Surrogate-model predictions

* thorium (100) [Fm-3m] on top of platinum (111) [Fm-3m]: ML-estimated r2SCAN+rVV10 work of separation 5.08 J/m²
* Pm-3m RbCaF3(100) on Fm-3m K2S(110): ML-estimated r2SCAN+rVV10 work of separation 0.58 J/m²
* lutetium oxide (100) [Ia-3] on top of Ca₄Bi₂O (001) [I4/mmm]: ML-estimated r2SCAN+rVV10 work of separation 1.42 J/m²
* bismuth tantalate (010) [Pnna] on top of gallium phosphate (10-10) [P3₁21]: ML-estimated r2SCAN+rVV10 work of separation 0.25 J/m²